These calculated values have been blurred a little, so none is exact.

Checked the approximate DFT (r2SCAN) segregation energy per defect for the Ru (20-23) GB + O interstitial (site #1) and got -3.0 eV.
In approximate DFT (r2SCAN), the segregation energy (from the interior of GaAs) associated with carbon substituted for arsenic at the interface of Al<sub>0.25</sub>Ga<sub>0.75</sub>As grown on GaAs(001) (at a coverage of 1.56 × 10¹⁴ atoms cm⁻²) is about -0.12 eV.
With exchange and correlation described by approximate PBE0, the binding energy (positive if they attract) (Sr_La(0) + Sr_La(0) → Sr_La–Sr_La(0)) for Sr substituting for La next to Sr substituting for La in A-La<sub>2</sub>O<sub>3</sub> (remark: the host may rearrange around Sr_La–Sr_La(0)) is 1.65 eV.
With approximate PBE0, the transition level above valence band (-1/-3) for Ta on Hf's site next to Y on Zr's site in HfZrO4 (Pc, an ordered alloy) (remark: some electrons of Ta_Hf–Y_Zr(-3) may be the host's own) is 5.46 eV.
Our approximate dielectric-dependent hybrid+SOC estimate of the electron barrier from the first layer into the second for K0.5Na0.5TaO3/LaAl0.75Sc0.25O3 on SrTiO3(001) (remark: this method failed a lab check: barrier for electrons) is 2.36 eV.
System: F on O's site next to F on O's site in ZrSiO4 (I41/amd) (remark: F_O–F_O(0) has rearranged away from the named sites; the host may rearrange around F_O–F_O(0)); functional: approximate hybrid DFT (HSE06); binding energy (positive if they attract) (between neutral defects): about 1.3 eV.
The approximate hybrid DFT (HSE06) functional places the metastable transition level below conduction band (+4/+3) for an O vacancy defect next to N substituting for O in rock salt MgO at about 6.8 eV.
We consider Na on Sr's site next to Sc on Ti's site in tetragonal SrTiO3 (I4/mcm) (remark: sensitive to the host's soft mode; the perfect host can distort, which the reference lacks; the host may rearrange around Na_Sr–Sc_Ti(0)), for which the approximate hybrid DFT (HSE06) metastable transition level above valence band (0/-1) is about 0.94 eV.
Checked the approximate hybrid DFT (HSE06) binding energy (positive if they attract) (between neutral defects) for Zn substituting for Ga next to C substituting for N in wurtzite GaN and got 0.33 eV.
Approximate DFT (r2SCAN) predicts the upper bound on the migration barrier (within the (0 1 0) plane) for Zn<sub>i</sub> diffusion in ordered ferroelectric Hf<sub>0.5</sub>Zr<sub>0.5</sub>O<sub>2</sub> (charge state +2) to be about 1.6 eV.
Going by approximate HSE06+SOC, the hole barrier from the first layer into the second for the interface of In<sub>0.625</sub>Al<sub>0.375</sub>As<sub>0.375</sub>Sb<sub>0.625</sub> with indium arsenide on InAs(001) should be about 0.3 eV.
In this work, the partition energy (inside Si0.75Ge0.25 less inside Si) for C in place of Ge or Si at the interface of Si0.75Ge0.25 on Si(001) (1.69×10¹⁴ per cm²) (remark: the alloy is an ordered stand-in) at the approximate hybrid DFT (HSE06) level is about 0.03 eV.
Property: work of separation; system: P-3m1 Zr5Te6(10-11) on R-3m Ti8C5(01-12); approximate r2SCAN+rVV10 value: 1.39 J/m².
For an O vacancy defect next to Al substituting for Zr in ordered Hf<sub>0.5</sub>Zr<sub>0.5</sub>O<sub>2</sub> (Pc, alloy in an ordered configuration), the transition level above valence band (-1/-3) expected from approximate hybrid DFT (HSE06) is 5.54 eV.
[approximate r2SCAN+rVV10 with HSE06 band edges] The hole barrier from the lower sheet into the upper for monolayer Mo<sub>0.25</sub>W<sub>0.75</sub>Se<sub>2</sub> stacked on monolayer WTeS (remark: this method failed a lab check: barrier for holes) is about -0.5 eV.
